Learned estimates of DFT results.

[ML-r²SCAN with hybrid band edges] amorphous P₀.₈B₀.₂O₁.₆₇N₀.₄₂ gate dielectric on 4H-SiC (remark: a learned potential made the glass; this method failed a lab check): conduction-band offset ΔEc (barrier for electrons) = 4.12 eV
[ML-r²SCAN with hybrid band edges] amorphous Ti₀.₉Hf₀.₁O₂ gate dielectric on Ge (remark: a learned potential made the glass; this method failed a lab check): conduction-band offset ΔEc (barrier for electrons) = 1.16 eV
[ML-r²SCAN with hybrid band edges] amorphous Hf₀.₆Sm₀.₄O₁.₈ gate dielectric on 1L MoS₂ (remark: a learned potential made the glass; this method failed a lab check; 4f levels left out): conduction-band offset ΔEc (barrier for electrons) = 3.03 eV
[ML-r²SCAN with hybrid band edges] amorphous Sc₀.₆Sr₀.₄O₀.₇₉N₀.₃₄ gate dielectric on AlGaAs₂ (remark: a learned potential made the glass; this method failed a lab check): conduction-band offset ΔEc (barrier for electrons) = 0.82 eV